ML-r²SCAN gives Cu<sub>12</sub>Sr<sub>6</sub>As<sub>9</sub>P<sub>2</sub>N (Fmm2, #42) a ΔE<sub>f</sub> with SOC of -0.58 eV atom⁻¹. ML-r²SCAN predicts that GaZn<sub>2</sub>AgSe<sub>4</sub> (I-42m, #121) has a minimum lattice contribution to the thermal conductivity of 0.556 W/(m K).